Predictions of a model fitted to DFT

compound	symmetry	case	method	surface energy [J/m²]
SrHf3Se4	P63/mmc	(10-12) surface	ML-r²SCAN	0.80
Pd4Sn	Cmmm	(100) surface	ML-r²SCAN	1.48
tetragonal erbium tin silicide (ErSn2Si2)	I4/mmm	(110) surface	ML-r²SCAN	0.49
tetragonal tantalum tungsten silicide (Ta5W4Si2)	P4/mbm	(111) surface	ML-r²SCAN	2.99